CsKSe3 (space group Cmc21); ML-HSE06; predicted band gap: 1.7 eV
Tm6Cu2Al (space group Immm); ML-r²SCAN+rVV10 (remark: 4f levels left out); predicted band gap: 0.0 eV
amorphous Cu64N36; ML-r²SCAN (remark: a learned potential made the glass; the modulus is about 15% above a fully relaxed glass's); Young's modulus of elasticity: 60 GPa
K3La2YO6 (space group C2/m), Ga-for-La substitution, growth conditions giving the lowest defect formation energy; ML-r²SCAN with HSE06 band edges (remark: further charges may be stable); defect formation energy at mid-gap: 1.7 eV
Sr2VS3F2 (space group Pnma); ML-r²SCAN; hole effective mass mh*: 12 m0
InGa2As3 (space group Cc); ML-r²SCAN; high-frequency dielectric constant ε∞: 12
LaHfGe2 (space group P4/mmm); ML-r²SCAN; predicted band gap: 0.0 eV
TlBiZr2Se6 (space group P1); ML-r²SCAN; incompressibility: 23 GPa
Pb2Mg(SeO3)2Cl2 (space group P4/nmm); ML-r²SCAN; hole effective mass mh*: 2.3 m0
YHf7S12 (space group C2/m); ML-r²SCAN+rVV10; shear modulus of elasticity: 50 GPa
aluminium (Al) (space group P4132), dilute Sb impurity; ML-r²SCAN; solution energy relative to the elemental solute: 1.1 eV
ScMoSbO6 (space group P21212); ML-r²SCAN+rVV10; predicted band gap: 2.7 eV
Na14Cd2O9 (space group P-3), Sc-for-Na substitution; ML-r²SCAN with HSE06 band edges (remark: further charges may be stable); (+1/0) defect level above the top of the valence band: 2.9 eV
HfTi2N3 (space group Immm); ML-GGA-PBEsol; shear modulus of elasticity: 184 GPa
Tl3BiSe3 (space group R3m), (11-20) surface; ML-r²SCAN+rVV10; surface energy σ: 0.4 J/m²
Cd2GaSi3As4P (space group C2/m); ML-HSE06 with spin-orbit coupling where it matters, averaged at 300 K, over all directions; average hole effective mass (HSE06): 0.4 m0